ML estimates for real and hypothetical materials:

Crystal & Space group & Theory & Remark & Highest zone-center phonon frequency [cm⁻¹] \\
\hline
Cd$_{4}$Zn$_{4}$Sb$_{3}$As$_{7}$ & Cc & ML-r2SCAN meta-GGA & without LO-TO splitting & 235 \\
Rb$_{2}$C$_{3}$O$_{3}$N$_{3}$H & Cmcm & ML-r2SCAN meta-GGA & without LO-TO splitting & 3232 \\
barium chromium oxide BaCrO$_{4}$ & P2$_{1}$/c & ML-HSE06 hybrid DFT & without LO-TO splitting & 990 \\
intermetallic BaPdGa & P2$_{1}$3 & ML-r2SCAN meta-GGA & without LO-TO splitting & 198 \\
rubidium hafnium fluoride Rb$_{2}$HfF$_{6}$ & C2/c & ML-r2SCAN0 & without LO-TO splitting & 570 \\
Mo$_{2}$Mn$_{2}$SrBaO$_{13}$ & Pca2$_{1}$ & ML-r2SCAN meta-GGA & without LO-TO splitting & 953 \\
barium lutetium oxide Ba$_{4}$Lu$_{6}$O$_{13}$ & Iba2 & ML-r2SCAN meta-GGA & without LO-TO splitting & 717 \\
SnS$_{2}$O$_{6}$F$_{2}$ & P2$_{1}$/c & ML-r2SCAN meta-GGA & without LO-TO splitting & 1296 \\
AgIn3As2S2 & P-4m2 & ML-r2SCAN+rVV10 & without LO-TO splitting & 295 \\
SrFeF5 & C2/c & ML-r2SCAN+U & without LO-TO splitting & 577 \\
MgSiAg2Hg2S6 & Fmm2 & ML-r2SCAN meta-GGA & without LO-TO splitting & 499 \\
Cu3CdO4 & Pm-3n & ML-r2SCAN+U & without LO-TO splitting & 566 \\
potassium yttrium telluride KYTe$_{2}$ & R-3m & ML-r2SCAN+rVV10 & without LO-TO splitting & 176 \\
KNaLaNbO5 & P4/nmm & ML-r2SCAN meta-GGA & without LO-TO splitting & 821 \\
MnInI5 & C2/c & ML-r2SCAN+U & without LO-TO splitting & 198 \\
Fr$_{2}$GeF$_{6}$ & P-3m1 & ML-r2SCAN meta-GGA & without LO-TO splitting & 587 \\
MgZn2Al & Ia-3d & ML-r2SCAN meta-GGA & without LO-TO splitting & 264 \\
FrTl5Cl6 & Ccc2 & ML-r2SCAN+rVV10 & without LO-TO splitting & 179 \\
Sr2Zn2Pt6RhO17 & P-1 & ML-r2SCAN meta-GGA & without LO-TO splitting & 672 \\
CuTa2O6 & C2/m & ML-r2SCAN meta-GGA & without LO-TO splitting & 868 \\
CoCd$_{2}$Cr$_{3}$Cl$_{3}$O$_{9}$ & R-3m & ML-r2SCAN meta-GGA & without LO-TO splitting & 813 \\
lithium aluminum sulfide LiAlS$_{2}$ & I-42d & ML-r2SCAN meta-GGA & without LO-TO splitting & 455 \\
cesium potassium gold oxide Cs$_{2}$KAuO$_{2}$ & P4$_{2}$/mnm & ML-r2SCAN meta-GGA & without LO-TO splitting & 567 \\
scandium niobium oxide ScNbO$_{4}$ & I4$_{1}$/amd & ML-r2SCANh & without LO-TO splitting & 893 \\